Neural-network predictions for possibly hypothetical materials (not first-principles results)

According to ML-r2SCAN, Sr7CuRu8Cl6F42 (space group P-1) has a formation energy of -2.62 eV/atom.
At the ML-r2SCAN+rVV10 level, Ti2Pt2Tb5 (space group No. 46) shows a formation energy of -0.59 eV/atom.